A fitted model's guesses for known or invented materials

ML-DFT-r2SCAN gives Sr2RuRhSi2 (P-4m2) an interband imaginary permittivity ε″ at 5 eV of 4.96.

ML-r2SCAN+rVV10 predicts that Na(110) on top of anatase-structured TiO2(001) (remark: this method failed a lab check) has a W_adh (upper limit 2 × metal surface energy) of 0.56 J m-2.